According to ML-r²SCAN, Ba2CuAu4Zn3 (space group P-4m2) has an ωp of 4.44 eV. At the ML-r²SCAN+rVV10 level, amorphous Zr59Al20Sr18La3 oxynitride with 38% N (remark: a learned potential made the glass) shows an elastic modulus (E) of 115 GPa. At the ML-HSE06 level, interstitial Ba in Ba2LuO5 (space group P2) (remark: further charges may be stable) shows a (0/+) level relative to the valence band maximum of 2.03 eV. At the ML-r²SCAN+rVV10 with HSE06 band edges level, the ZnS(10-10) [P63mc] [4H polytype]/Ge(100) [Fd-3m] heterojunction, lattice match 2 shows a barrier height for holes going from ZnS to Ge of -2.02 eV. At the ML-r²SCAN level, the (001) surface of Zr4Al (space group I4/m) shows a γ_surf of 1.70 J m⁻². According to ML-r²SCAN, melt-quenched amorphous Zr73Cu17Al10 (at.%) (remark: a learned potential made the glass) has a ΔE_form of -0.05 eV/atom. According to ML-r²SCAN, the InP(001)/AuCu interface has an interfacial energy of 0.65 J m⁻². According to ML-r²SCAN and r²SCAN+rVV10, Pb3AsO4Br (space group P63mc, #186) has a static dielectric constant κ of 20.8. According to ML-HSE06, Cs2Na4Cu2O5 (space group C2/m, #12) has a predicted energy gap of 2.79 eV. At the ML-r²SCAN with HSE06's shift level, glassy HfO2–Na2O–WO3–SiO2 (57.3 mol% HfO2, 17 mol% Na2O, 17.5 mol% WO3, 8.2 mol% SiO2) (remark: a learned potential made the glass; this method failed a lab check) shows a predicted Eg (Tauc) of 4.44 eV. At the ML-r²SCAN level, glassy Si0.51Sr0.27La0.22O0.86N0.51 (remark: a learned potential made the glass) shows an energy of formation per atom of -2.51 eV/atom. At the ML-HSE06 level, ordered Ta0.25Nb1.75O5 (space group Immm, #71) shows a predicted energy gap of 3.04 eV. At the ML-r²SCAN+rVV10 level, glassy SiO2–B2O3–Al2O3 (59.2 mol% SiO2, 25.4 mol% B2O3, 15.5 mol% Al2O3) (remark: a learned potential made the glass) shows a ΔE_form of -2.84 eV/atom. At the ML-r²SCAN level, TlBaGaNF (space group P4/nmm, #129) shows a shear modulus μ of 27.2 GPa. At the ML-HSE06 level, Sr2(CN2)I2 (space group P1, #1) shows a predicted energy gap of 4.98 eV. According to ML-r²SCAN+rVV10, AgSrBr3 (space group P-31m) has an electron band mass of 0.36 m_0.